C39H31NO4S (space group P1)
functional: ML-r2SCAN+rVV10
shear modulus: 4.78 GPa

SrZr5N7 (space group Cmce)
functional: ML-r2SCAN
shear modulus: 111 GPa